Estimates for ideal, clean interfaces

crystal	theory	remark	work of interfacial separation [J/m^2]
Cu2SnTe3 (010)/CuGaSe2 (101) stack	ML-predicted r2SCAN+rVV10	this method failed a lab check: work of separation	0.56